Surrogate-model predictions

mullite-type Bi2Al4O9(010)/tetragonal Si3Ge(112) [diamond structure (110)] stack; ML-predicted r²SCAN+rVV10; W_sep 1.39 J m⁻²
monoclinic HfTe3(001)/orthorhombic V3B4(001) stack; ML-predicted r²SCAN+rVV10; W_sep 2.19 J m⁻²